Estimates, from a fitted model

For each compound: ML-estimated bulk modulus B [GPa]; ML-estimated Debye temperature Θ_D [kelvin]; ML-estimated isotropic shear modulus [gigapascals]; ML-estimated highest optical phonon frequency [cm⁻¹]
NbNi2Sn0.8Al0.2, 170, 238, 50, 274
NiP2O6 (nickel(II) metaphosphate), 80, 557, 51, 1269
Nb0.39Mo0.61B2, 290, 779, 200, 853
Ti6Y3N11, 210, 675, 130, 760
CdLu2O4, 150, 333, 56, 614
VEr2H6, 90, 388, 49, 1601
Ag6Ba2P5, 58, 223, 30, 312
AlTe4, 22, 160, 12, 326
BYPdO5, 160, 503, 71, 1129
Ta2Sn, 170, 267, 71, 219
Ca5P3S12.025F0.98Cs0.02, 44, 324, 21, 656
Fe3P0.4S0.6, 150, 359, 56, 458
Cu6Si5, 120, 419, 58, 393
Sn0.95Se0.9S0.1, 34, 192, 19, 219
PtMoV, 260, 359, 100, 276
HfY2Sr4N6, 100, 379, 56, 655